These calculated values have been blurred a little, so none is exact.

In this work, the pair binding energy ((Hf_Zr–La_Zr)′ formed from Hf_Zr× + La_Zr′, energy cost of separating the pair) for La substituting for Zr complexed with Hf substituting for Zr (La_Zr–Hf_Zr) in monoclinic ZrO2 (P21/c, No. 14) at the approximate PBE0 level is about -0.21 eV.
Approximate hybrid DFT (HSE06) pair binding energy ((Ca_Ga–Hf_Ga)• formed from Ca_Ga× + Hf_Ga•, energy cost of separating the pair) for Ca on Ga's site next to Hf on Ga's site in β-Ga2O3 (C2/m): 0.18 eV.
The predicted pair binding energy ((C_O–Ge_Al)•••• formed from C_O••• + Ge_Al•, energy cost of separating the pair) for Ge substituting for Al complexed with C substituting for O (Ge_Al–C_O) in α-Al2O3 (R-3c, No. 167) (remark: C_O–Ge_Al(+4) may not be converged; the host may rearrange around C_O–Ge_Al(+4)), using approximate hybrid DFT (HSE06), is about -0.9 eV.
The approximate DFT (r2SCAN) result for the pair binding energy ((Ca_La–F_O)× formed from Ca_La′ + F_O•, energy cost of separating the pair) of F substituting for O complexed with Ca substituting for La (F_O–Ca_La) in rhombohedral perovskite LaAlO3 is 0.44 eV.
For reference, the approximate hybrid DFT (HSE06) pair binding energy ((Ca_Al–V_O)• formed from Ca_Al′ + V_O••, energy cost of separating the pair) for the O vacancy complexed with Ca substituting for Al (V_O–Ca_Al) in α-Al2O3 is about 1.97 eV.
Method: approximate DFT (r2SCAN); property: pair binding energy ((N_O–Y_Hf)′′ formed from N_O′ + Y_Hf′, energy cost of separating the pair); structure: Y substituting for Hf complexed with N substituting for O (Y_Hf–N_O) in baddeleyite-type HfO2; value: -0.48 eV.
The approximate PBE0 pair binding energy ((C_N–Ge_Al)× formed from C_N′ + Ge_Al•, energy cost of separating the pair) for Ge substituting for Al complexed with C substituting for N (Ge_Al–C_N) in w-AlN is about 1.8 eV.
For the pair binding energy ((Mo_In–Zr_In)••• formed from Mo_In•• + Zr_In•, energy cost of separating the pair) for Mo on In's site next to Zr on In's site in bixbyite In2O3 (Ia-3), the approximate hybrid DFT (HSE06) value is -0.38 eV.
Method: approximate DFT (r2SCAN); property: pair binding energy ((N_O–V_O)• formed from N_O× + V_O•, energy cost of separating the pair); structure: the O vacancy complexed with N substituting for O (V_O–N_O) in hexagonal GeO2 (remark: N_O–v_O(+1) has rearranged away from the named sites); value: 2.8 eV.
